Ta2Nb6BC5(001) surface (P1) was studied in ML-r2SCAN meta-GGA, where its E_ads(O) from r2SCAN equals -1.90 eV. Within an ML model of the study of adsorption in HSE06 (starting from r²SCAN+rVV10's structures), the (011) surface of Zr2Ta7Fe2Si2Ge (Pmc21) is found to have an adsorption energy E_ads of S at the HSE06 level of -3.50 eV. Cu19P2(0001) surface (P-3) was studied in ML-RPBE, where its RPBE adsorption energy of N equals 1.14 eV. ZnAl2(0001) surface (P-3m1) was studied in ML-RPBE, where its ΔE_ads(OH) at the RPBE level equals -0.50 eV. Lu5TiPt6(100) surface (Amm2) was studied in ML-RPBE, where its RPBE adsorption energy of O equals -1.62 eV. Within an ML model of the study of adsorption in HSE06 (starting from r²SCAN's structures), MgTl2SiP4(102) surface (I-42m) is found to have an adsorption energy E_ads of O at the HSE06 level of -0.26 eV. Within ML-r2SCAN meta-GGA, B23O12(010) surface (P222) is found to have a H2O adsorption energy (r2SCAN) of -1.35 eV. Within ML-RPBE, Sc6Ge2VS6(111) surface (Fm-3m) is found to have a ΔE_ads(CH3) at the RPBE level of 0.39 eV.